Machine-learning estimates, not calculations

| Compound | Space group | Case | Functional | Remark | Ε(+2/+1) above the valence band maximum [eV] |
|---|---|---|---|---|---|
| wurtzite GaN | P63mc | 1NN complex of Sn on the Ga sublattice with one Ta atom in place of a host Ga atom | estimated HSE06 | shallow levels aren't counted | 2.46 |